Estimated by a model fitted to DFT

orthorhombic KO(111) covered by hexagonal BaAg<sub>5</sub>(10-10) was studied in ML-r2SCAN+rVV10 (remark: this method failed a lab check: work of separation), where its ideal work of separation (W<sub>sep</sub>) equals 0.4 J m-2.
cubic LaB<sub>6</sub>(111) covered by cubic V<sub>3</sub>Sb(111) was studied in ML-r2SCAN+rVV10, where its ideal work of separation (W<sub>sep</sub>) equals 3 J m-2.
Within ML-r2SCAN+rVV10, cubic AlP(110) covered by cubic NaBr(100) is found to have an ideal work of separation (W<sub>sep</sub>) of 0.3 J m-2.
Within ML-r2SCAN+rVV10, orthorhombic YCuS<sub>2</sub>(100) covered by fcc Au(100) (remark: this method failed a lab check: work of separation) is found to have an ideal work of separation (W<sub>sep</sub>) of 1 J m-2.
tetragonal PdS(101) covered by cubic BP(110) was studied in ML-r2SCAN+rVV10, where its ideal work of separation (W<sub>sep</sub>) equals 1.5 J m-2.
CuPd(110) on AlPO4(10−12) (berlinite structure) was studied in ML-r2SCAN+rVV10 (remark: this method failed a lab check: a work of adhesion's change between two substrates), where its separation work equals 0.6 J m-2.
Within ML-r2SCAN+rVV10, cubic ZnSe(100) covered by cubic Cu<sub>3</sub>NbSe<sub>4</sub>(100) is found to have an ideal work of separation (W<sub>sep</sub>) of 0.8 J m-2.
Within ML-r2SCAN+rVV10, Pm-3m TiIr3(110) on P21/m ZrSe3(001) (remark: this method failed a lab check: work of separation) is found to have an ideal work of separation (W<sub>sep</sub>) of 2.4 J m-2.
Within ML-r2SCAN+rVV10, Im-3m W(111) on P-31c Ti3O(0001) is found to have an ideal work of separation (W<sub>sep</sub>) of 5.2 J m-2.
Within ML-r2SCAN+rVV10, cubic TiPtSn(110) covered by trigonal Ta<sub>2</sub>C(01-11) (remark: this method failed a lab check: work of separation) is found to have an ideal work of separation (W<sub>sep</sub>) of 3.1 J m-2.
L12 Ni<sub>3</sub>Si(100) covered by orthorhombic ZrGe<sub>2</sub>(010) was studied in ML-r2SCAN+rVV10, where its ideal work of separation (W<sub>sep</sub>) equals 4.3 J m-2.
Within ML-r2SCAN+rVV10, Fm-3m TiC(100) on Cmce LaOS(201) (remark: this method failed a lab check: work of separation) is found to have an ideal work of separation (W<sub>sep</sub>) of 0.9 J m-2.